Estimates, from a fitted model

Columns: ML-estimated room-temperature thermal conductivity [W/(m K)]; ML-estimated rigidity modulus [GPa]; ML-estimated formation enthalpy [eV per atom]; ML-estimated bulk modulus K [GPa]; ML-estimated Debye temperature [K]
Eu0.97Ca0.03CuSb | 2.65, 33.3, -0.80, 51, 240
Ga0.84B0.16N | 14.0, 123, -0.74, 212, 660
copper fluorosilicate (CuSiF6) | 3.20, 25.5, -2.85, 26.5, 360
Ga6Sb2Rh21 | 10.1, 76, -0.35, 211, 310
Yb0.01Eu0.99F3 | 2.67, 39.2, -4.09, 85, 330
barium zinc bromide (Ba6Zn23Br) [No. 225] | 13.5, 22.9, -0.32, 44.9, 230
strontium yttrium selenide (SrY2Se4) | 1.78, 27.7, -2.22, 57, 250
Pb3TeO5 [Pnma] | 1.31, 16.7, -1.18, 32.9, 180
tantalum tetrabromide (TaBr4) | 1.07, 9.3, -1.04, 16.3, 130
KSrAs | 1.54, 14.8, -0.94, 28.5, 220
lanthanum tin sulfide (La2Sn2S7) | 1.02, 31.3, -1.45, 66, 290
europium selenide (EuSe3) | 2.49, 20.9, -1.23, 38.7, 190
ZnSiAs1.5Sb0.5 | 6.9, 41.0, -0.21, 72, 330
Sn3S4Cl [No. 2] | 0.93, 16.7, -0.61, 30.5, 210
BeSiSb2 | 37.7, 42.5, -0.01, 66, 340
Sn7Se | 16.8, 18.8, -0.14, 47.4, 180